Machine-learning estimates, not calculations

We ran ML-predicted r2SCAN+rVV10 on MoO3(100) covered by LuIr2(111) (remark: this method failed a lab check: work of separation) and found that its work of separation per unit area is 3.39 J/m^2. We ran ML-predicted r2SCAN+rVV10 on Pm-3m Ti3AlN(100) on P63/mmc Hf(0001) and found that its work of separation per unit area is 3.67 J/m^2. When Hf5Ge3(10-10) covered by Bi(01-12) is calculated with ML-predicted r2SCAN+rVV10, the work of separation per unit area is 2.34 J/m^2. When I4/mmm Mn2Au(001) on Fm-3m ThN(111) is calculated with ML-predicted r2SCAN+rVV10, the work of separation per unit area is 2.96 J/m^2. When PtP2(110) covered by KLaTe2(10-14) is calculated with ML-predicted r2SCAN+rVV10, the work of separation per unit area is 0.72 J/m^2. When Cu2CdGeS4(010) covered by Pt2Si3(10-10) is calculated with ML-predicted r2SCAN+rVV10 (remark: this method failed a lab check: work of separation), the work of separation per unit area is 0.81 J/m^2. When BaZnO2(10-10) covered by W2C(101) is calculated with ML-predicted r2SCAN+rVV10 (remark: this method failed a lab check: work of separation), the work of separation per unit area is 3.27 J/m^2. When Sr(001) on CaWO4(112) (scheelite structure) is calculated with ML-predicted r2SCAN+rVV10 (remark: this method failed a lab check: a work of adhesion's change between two substrates), the interface separation energy is 0.87 J/m^2. We ran ML-predicted r2SCAN+rVV10 on Im-3m W(110) on Immm LiC(011) (remark: this method failed a lab check: work of separation) and found that its work of separation per unit area is 1.97 J/m^2. We ran ML-predicted r2SCAN+rVV10 on Ni3P(100) covered by Ni(111) and found that its work of separation per unit area is 3.83 J/m^2. When Ni(111) on CaTiO3(001) (orthorhombic perovskite structure) is calculated with ML-predicted r2SCAN+rVV10 (remark: this method failed a lab check: a work of adhesion's change between two substrates), the interface separation energy is 1.28 J/m^2. We ran ML-predicted r2SCAN+rVV10 on RuAl(100) covered by Ti2AlC(0001) and found that its work of separation per unit area is 5.76 J/m^2. When cubic C(100) covered by Ti5Te4(110) is calculated with ML-predicted r2SCAN+rVV10 (remark: this method failed a lab check: work of separation), the work of separation per unit area is 1.89 J/m^2. When Pm-3m NdCd(111) on Fm-3m YH2(111) is calculated with ML-predicted r2SCAN+rVV10, the work of separation per unit area is 1.36 J/m^2. When YB2(11-20) covered by Al(100) is calculated with ML-predicted r2SCAN+rVV10, the work of separation per unit area is 2.35 J/m^2. When LaMg3(111) covered by Co2MnGe(111) is calculated with ML-predicted r2SCAN+rVV10, the work of separation per unit area is 3.34 J/m^2. We ran ML-predicted r2SCAN+rVV10 on Rh2S3(001) covered by LiPb(11-20) (remark: this method failed a lab check: work of separation) and found that its work of separation per unit area is 1.55 J/m^2. We ran ML-predicted r2SCAN+rVV10 on SrMg2As2(0001) covered by Y4C5(110) (remark: this method failed a lab check: work of separation) and found that its work of separation per unit area is 1.11 J/m^2. We ran ML-predicted r2SCAN+rVV10 on TaS2(0001) covered by Y4C5(010) and found that its work of separation per unit area is 2.04 J/m^2. We ran ML-predicted r2SCAN+rVV10 on NbFeSb(100) covered by monoclinic Ga2O3(100) and found that its work of separation per unit area is 1.05 J/m^2. We ran ML-predicted r2SCAN+rVV10 on Nb(110) bonded to TeO2(101) (remark: this method failed a lab check: a work of adhesion's change between two substrates) and found that its interface separation energy is 3.51 J/m^2. When P4/nmm AcOBr(001) on R-3m AgInO2(01-12) is calculated with ML-predicted r2SCAN+rVV10, the work of separation per unit area is 0.36 J/m^2. We ran ML-predicted r2SCAN+rVV10 on Ti3O(0001) covered by Mo2N(100) and found that its work of separation per unit area is 4.83 J/m^2. We ran ML-predicted r2SCAN+rVV10 on PtSi(011) covered by FePt(101) and found that its work of separation per unit area is 2.92 J/m^2. We ran ML-predicted r2SCAN+rVV10 on Nb3Te(100) covered by LaGa2(0001) and found that its work of separation per unit area is 2.9 J/m^2. When Ca2PI(0001) covered by BaSnO3(110) is calculated with ML-predicted r2SCAN+rVV10, the work of separation per unit area is 0.34 J/m^2. We ran ML-predicted r2SCAN+rVV10 on Pr2O2Se(01-11) covered by TiW(111) [bcc (111)] (remark: this method failed a lab check: work of separation) and found that its work of separation per unit area is 1.92 J/m^2. When CaHCl(001) covered by ScB2(11-20) is calculated with ML-predicted r2SCAN+rVV10 (remark: this method failed a lab check: work of separation), the work of separation per unit area is 0.42 J/m^2. We ran ML-predicted r2SCAN+rVV10 on Gd2BiO2(101) covered by YZn(100) and found that its work of separation per unit area is 2.37 J/m^2. When R-3m MgAl2Se4(0001) on P-3m1 CaCd2As2(0001) is calculated with ML-predicted r2SCAN+rVV10, the work of separation per unit area is 0.28 J/m^2. When Cu2O(110) covered by ThGe(100) is calculated with ML-predicted r2SCAN+rVV10 (remark: this method failed a lab check: work of separation), the work of separation per unit area is 2.38 J/m^2. When MoP(10-11) covered by LaRh2(111) is calculated with ML-predicted r2SCAN+rVV10, the work of separation per unit area is 2.85 J/m^2.